Surrogate-model predictions

{"compound": "HfO2", "space_group": "Pca21", "system": "Mg on Hf's site next to interstitial Co", "method": "ML-predicted HSE06", "remark": "shallow levels aren't counted", "ε(+3/+1) referenced to the valence band edge [eV]": 0.63}
{"compound": "4H-SiC", "system": "B_C-Sb_C pair", "method": "ML-estimated HSE06", "energy lowering upon pairing, B_C(0) + Sb_C(+1) → B_C–Sb_C(+1) [eV]": 0.79}